Estimated by a model fitted to DFT

ML-predicted DFT-HSE06 predicts that the Beᵢ-Si_Al complex in 2H-aluminium nitride has a binding energy Eb (neutral pair from neutral constituents, positive means attraction) of 0.64 eV. ML-predicted DFT-HSE06 gives Ag on Al's site next to Ta on Al's site in theta-Al2O3 in C2/m a binding energy Eb ((Ag_Al-Ta_Al) (q = -1) formed from Ag_Al (q = -2) + Ta_Al (q = +1), positive means attraction) of 1.28 eV. estimated DFT-HSE06 gives the Sn_Ga-N_O complex in beta-gallia in C2/m a binding energy Eb (Fermi level at the host's own trapped hole's level, positive means attraction) of -2.04 eV. surrogate DFT-HSE06 gives the Sn_Hf-K_Hf complex in monoclinic hafnium dioxide a binding energy Eb (Fermi level at the host's own trapped hole's level, positive means attraction) of 0.42 eV. ML-predicted DFT-HSE06 predicts that the Hᵢ-Pt_Ge complex in diamond-cubic germanium in Fd3̄m has a binding energy Eb (neutral pair from neutral constituents, positive means attraction) of 1.52 eV. estimated DFT-HSE06 gives the Mnᵢ-La_Y complex in cubic yttrium(III) oxide a binding energy Eb ((La_Y-Mnᵢ) (q = 0) formed from La_Y (q = 0) + Mnᵢ (q = 0), positive means attraction) of 0.13 eV. estimated DFT-HSE06 predicts that the Li_Cu-Al_Cu complex in dicopper oxide (Cu₂O) in Pn3̄m (remark: shallow levels aren't counted) has a donor level (+/0) below Ec of 0.59 eV. estimated DFT-HSE06 predicts that the Sr_Si-Ga_Si complex in α-quartz silicon dioxide in P3₂21 has a binding energy Eb (n-type limit, EF = Ec, positive means attraction) of -1.79 eV. surrogate DFT-HSE06 predicts that the I_O-F_O complex in hexagonal lanthanum(III) oxide has a binding energy Eb (EF = Ev + Eg/2, positive means attraction) of 0.2 eV. surrogate DFT-HSE06 gives the Nᵢ-Sc_Si complex in 4H-carborundum (remark: shallow levels aren't counted) a donor level (+/0) above Ev of 0.62 eV. surrogate DFT-HSE06 gives the Si_N-Ag_Ga complex in wurtzite gallium(III) nitride (remark: shallow levels aren't counted) a transition level (+/-) below Ec of 1.42 eV. ML-predicted DFT-HSE06 gives the Feᵢ-Feᵢ complex in cubic scandium(III) oxide in Ia3̄ a binding energy Eb ((Feᵢ-Feᵢ) (q = -2) formed from Feᵢ (q = -1) + Feᵢ (q = -1), positive means attraction) of 0.71 eV. estimated DFT-HSE06 predicts that Si on Sn's site next to interstitial Li in rutile SnO2 in P42/mnm has a binding energy Eb (neutral pair from neutral constituents, positive means attraction) of 0.35 eV. ML-DFT-HSE06 gives diffusion of Zr-site Ta via Zr vacancies in tetragonal zirconium oxide in P4₂/nmc (-3 charge state) a migration barrier of 3.51 eV. ML-estimated DFT-HSE06 gives the Niᵢ-Ti_Zn complex in wurtzite zinc(II) oxide in P6₃mc a binding energy Eb ((Ti_Zn-Niᵢ) (q = +4) formed from Ti_Zn (q = +2) + Niᵢ (q = +2), positive means attraction) of -1.9 eV. ML-DFT-HSE06 predicts that the Se_Si-Ni_Si complex in elemental silicon-I has a binding energy Eb (neutral pair from neutral constituents, positive means attraction) of 1.59 eV. ML-predicted DFT-HSE06 predicts that the V_Ga-Nb_Ga complex in zinc blende gallium(III) arsenide in F4̄3m (remark: shallow levels aren't counted) has a double acceptor level (-/2-) above Ev of 1.04 eV. ML-predicted DFT-HSE06 predicts that the V_Zr-I_O complex in hafnium zirconate (HfZrO₄) in Pc (alloy with ordered site occupancy) (remark: shallow levels aren't counted) has a donor level (+/0) below Ec of 3.69 eV. ML-estimated DFT-HSE06 gives Ga on Ti's site next to La on Ti's site in anatase TiO2 in I41/amd a binding energy Eb (neutral pair from neutral constituents, positive means attraction) of 0.83 eV. ML-estimated DFT-r2SCAN predicts that Ta hopping between interstitial positions in bulk 2H-tungsten(IV) selenide in P6₃/mmc (+1 charge state) has a migration barrier of 1.63 eV. ML-predicted DFT-HSE06 predicts that the Feᵢ-V_P complex in cubic indium(III) phosphide in F4̄3m (remark: shallow levels aren't counted) has a double donor level (2+/+) above Ev of 0.38 eV. ML-DFT-HSE06 gives Ba on Ge's site next to interstitial Ge in alpha-quartz GeO2 in P3121 a binding energy Eb (EF = Ev + Eg/2, positive means attraction) of 3.8 eV. ML-predicted DFT-HSE06 gives Al on Mg's site next to interstitial Ni in MgO in Fm-3m (remark: shallow levels aren't counted) a triple donor level (3+/2+) above Ev of 1.8 eV. estimated DFT-HSE06 predicts that the Si_Ga-Mg_In complex in indium gallium zinc oxide (InGaZnO₄) in P2/m (alloy with ordered site occupancy) (remark: shallow levels aren't counted) has a donor level (+/0) below Ec of 2.76 eV. ML-predicted DFT-HSE06 gives the Naᵢ-Y_B complex in cubic boron monoarsenide in F4̄3m a binding energy Eb (neutral pair from neutral constituents, positive means attraction) of 0.38 eV. surrogate DFT-r2SCAN predicts that diffusion of C-site Si via C vacancies in diamond-cubic carbon in Fd3̄m (+1 charge state) has a migration barrier of 7.47 eV. ML-estimated DFT-HSE06 gives As on O's site next to Ga on In's site in bixbyite In2O3 in Ia-3 (remark: shallow levels aren't counted) a donor level (+/0) above Ev of 2.13 eV.